Rough figures, taken from calculations and perturbed at random

ferroelectric orthorhombic HfO2, Y–Y defect pair (YHf–YHf) by approximate HSE06 hybrid DFT (remark: the host may rearrange around Y_Hf–Y_Hf(+2); the host may rearrange around Y_Hf(+1)) -> binding energy (positive if they attract) (Y_Hf(+1) + Y_Hf(+1) → Y_Hf–Y_Hf(+2)) 0.65 eV
rhombohedral LaAlO3 (space group No. 167), Mg–vacancy defect pair (MgAl–VO) by approximate HSE06 hybrid DFT -> binding energy (positive if they attract) (Mg_Al(-1) + v_O(+2) → Mg_Al–v_O(+1)) 0.32 eV
baddeleyite (ZrO2), Ca–Sr defect pair (CaZr–SrZr) by approximate HSE06 hybrid DFT (remark: the host may rearrange around Ca_Zr–Sr_Zr(+1); a lower state of Ca_Zr–Sr_Zr(+1) may be missing; the host may rearrange around Ca_Zr(0); the host may rearrange around Sr_Zr(0)) -> binding energy (positive if they attract) (Ca_Zr(0) + Sr_Zr(0) + h⁺ → Ca_Zr–Sr_Zr(+1)) 2.08 eV
4H-SiC, Al–P defect pair (AlSi–PSi) by approximate HSE06 hybrid DFT -> binding energy (positive if they attract) (Al_Si(-1) + P_Si(+1) → Al_Si–P_Si(0)) 0.6 eV
diamond cubic Si (space group No. 227), Sn–Na defect pair (Sn_Si–Na_i) by approximate HSE06 hybrid DFT -> binding energy (positive if they attract) (between neutral defects) 0.43 eV
ZB GaAs, Ga–O defect pair (GaAs–OAs) by approximate HSE06 hybrid DFT -> binding energy (positive if they attract) (Ga_As(-1) + O_As(+1) → Ga_As–O_As(0)) 0.83 eV
wurtzite GaN, P–Si defect pair (PN–SiGa) by approximate HSE06 hybrid DFT -> binding energy (positive if they attract) (between neutral defects) 0.21 eV
hexagonal La2O3, Hf–O defect pair (Hf_La–O_i) by approximate HSE06 hybrid DFT -> binding energy (positive if they attract) (Hf_La(+1) + O_i(-2) → Hf_La–O_i(-1)) 1.25 eV
HfZrO4 (space group Pc), La on Zr's site next to W on Hf's site, an ordered alloy by approximate HSE06 hybrid DFT -> binding energy (positive if they attract) (Fermi level at mid-gap) 0.32 eV
tetragonal HfSiO4 (space group No. 141), B–La defect pair (BSi–LaHf) by approximate HSE06 hybrid DFT -> binding energy (positive if they attract) (Fermi level at mid-gap) -0.09 eV
β-Si3N4 (space group P63/m), C on Si's site next to P on Si's site by approximate HSE06 hybrid DFT -> binding energy (positive if they attract) (Fermi level at mid-gap) 0.46 eV
α-Al2O3, Ga–Ge defect pair (GaAl–GeAl) by approximate HSE06 hybrid DFT -> binding energy (positive if they attract) (Ga_Al(0) + Ge_Al(+1) → Ga_Al–Ge_Al(+1)) 0.15 eV
h-BN (space group P63/mmc), B on N's site next to a vacancy of N by approximate HSE06 hybrid DFT (remark: B_N–v_N(-1) has rearranged away from the named sites) -> binding energy (positive if they attract) (B_N(-1) + v_N(0) → B_N–v_N(-1)) 2.03 eV
monoclinic InGaZnO4 (space group No. 10), Li–F defect pair (Li_Zn–F_i), ordered alloy by approximate HSE06 hybrid DFT (remark: Li_Zn–F_i can rearrange into a lower defect; F_i can rearrange into a lower defect) -> binding energy (positive if they attract) (Li_Zn(-1) + F_i(-1) → Li_Zn–F_i(-2)) -0.29 eV